Estimated by a model fitted to DFT

Within ML-predicted r2SCAN+rVV10, Zr₃AlN(010) deposited on LaScO₃(001) (remark: this method failed a lab check: work of separation) is found to have an ideal work of separation of 2.19 J/m^2. Fm-3m Rh(111) on Pmmm KAuO2(010) was studied in ML-predicted r2SCAN+rVV10 (remark: this method failed a lab check: work of separation), where its ideal work of separation equals 0.39 J/m^2. BiOI(001) deposited on InGaO₃(0001) was studied in ML-predicted r2SCAN+rVV10, where its ideal work of separation equals 0.2 J/m^2. LiZnP(110) deposited on LaVO₄(010) was studied in ML-predicted r2SCAN+rVV10, where its ideal work of separation equals 1 J/m^2. K₃P(101̄0) deposited on MoSe₂(0001) was studied in ML-predicted r2SCAN+rVV10, where its ideal work of separation equals 0.38 J/m^2. Cu(001) in contact with C-ended Ti₃AlC(111) (antiperovskite structure) was studied in ML-predicted r2SCAN+rVV10 (remark: this method has passed no lab check, and failed one on pairs that react), where its ideal work of separation equals 3.48 J/m^2. Cmcm CrB(021) on Pm-3m VRh3(111) was studied in ML-predicted r2SCAN+rVV10, where its ideal work of separation equals 5.63 J/m^2. Within ML-predicted r2SCAN+rVV10, Pm-3m NbIr3(100) on Pnma SnS(100) (remark: this method failed a lab check: work of separation) is found to have an ideal work of separation of 2.24 J/m^2. Within ML-predicted r2SCAN+rVV10, In(101) deposited on BiFeO₃(112̄0) (remark: this method failed a lab check: work of separation) is found to have an ideal work of separation of 0.98 J/m^2. triclinic HfZrO₄(101) [baddeleyite (-101)] deposited on NaLuS₂(0001) was studied in ML-predicted r2SCAN+rVV10, where its ideal work of separation equals 0.71 J/m^2. AuSn(101̄1) deposited on WC(101̄0) was studied in ML-predicted r2SCAN+rVV10, where its ideal work of separation equals 2.08 J/m^2. Within ML-predicted r2SCAN+rVV10, Ti₃AlN(100) deposited on Ag₂SiS₃(001) (remark: this method failed a lab check: work of separation) is found to have an ideal work of separation of 1.58 J/m^2. HfMo₂(111) deposited on RbTbS₂(101̄4) was studied in ML-predicted r2SCAN+rVV10 (remark: this method failed a lab check: work of separation), where its ideal work of separation equals 1.79 J/m^2. HfMo₂(110) deposited on HfSi(110) was studied in ML-predicted r2SCAN+rVV10, where its ideal work of separation equals 4.61 J/m^2. Within ML-predicted r2SCAN+rVV10, Rh₂P(110) deposited on LaCd(111) is found to have an ideal work of separation of 3.08 J/m^2. rhombohedral LaAlO₃(101̄4) deposited on BaSb₂O₆(101̄1) was studied in ML-predicted r2SCAN+rVV10, where its ideal work of separation equals 1.43 J/m^2. Within ML-predicted r2SCAN+rVV10, P63/mcm Zr5Si3(0001) on F-43m AlAs(111)A (remark: this method failed a lab check: work of separation) is found to have an ideal work of separation of 2.6 J/m^2. Within ML-predicted r2SCAN+rVV10, Co(0001) in contact with YPO₄(100) (zircon structure) (remark: this method failed a lab check: a work of adhesion's change between two substrates) is found to have an ideal work of separation of 0.82 J/m^2. Fm-3m Co2MnGe(100) on C2/c NdB3O6(10-1) was studied in ML-predicted r2SCAN+rVV10 (remark: this method failed a lab check: work of separation), where its ideal work of separation equals 1.05 J/m^2. MgCu₂(100) deposited on KCl(100) was studied in ML-predicted r2SCAN+rVV10 (remark: this method failed a lab check: work of separation), where its ideal work of separation equals 0.35 J/m^2. Within ML-predicted r2SCAN+rVV10, ScAs(100) deposited on Cs(100) is found to have an ideal work of separation of 0.64 J/m^2. Nb(110) in contact with Ta₂Si(101) (CuAl2 structure) was studied in ML-predicted r2SCAN+rVV10 (remark: this method has passed no lab check, and failed one on pairs that react), where its ideal work of separation equals 4.43 J/m^2. monoclinic MoO₂(100) deposited on ScAl₃N₄(010) [wurtzite (11-20)] was studied in ML-predicted r2SCAN+rVV10 (remark: this method failed a lab check: work of separation), where its ideal work of separation equals 2.91 J/m^2. Within ML-predicted r2SCAN+rVV10, P-3m1 Ta2C(10-10) on I41/amd YSi2(101) is found to have an ideal work of separation of 4.24 J/m^2. cubic CuI(110) deposited on PbTe(100) was studied in ML-predicted r2SCAN+rVV10, where its ideal work of separation equals 0.23 J/m^2. MgH₂(100) deposited on LiTaO₃(112̄0) was studied in ML-predicted r2SCAN+rVV10, where its ideal work of separation equals 2.09 J/m^2. trigonal GeO₂(101̄1) deposited on NiF₂(100) was studied in ML-predicted r2SCAN+rVV10, where its ideal work of separation equals 1.18 J/m^2. YB₆(111) deposited on PtSe₂(0001) was studied in ML-predicted r2SCAN+rVV10, where its ideal work of separation equals 0.67 J/m^2. Within ML-predicted r2SCAN+rVV10, FeNi₃(100) deposited on cubic CdS(110) (remark: this method failed a lab check: work of separation) is found to have an ideal work of separation of 2.17 J/m^2. Within ML-predicted r2SCAN+rVV10, MgNb₂O₆(100) deposited on Ca₂GeO₄(010) is found to have an ideal work of separation of 1.76 J/m^2. Within ML-predicted r2SCAN+rVV10, Ni(111) in contact with VB(111) (CrB structure) (remark: this method has passed no lab check, and failed one on pairs that react) is found to have an ideal work of separation of 5 J/m^2. Sr(111) in contact with Ti-ended Ti₃AlC₂(0001) (312 MAX structure) was studied in ML-predicted r2SCAN+rVV10 (remark: this method has passed no lab check, and failed one on pairs that react), where its ideal work of separation equals 1.79 J/m^2.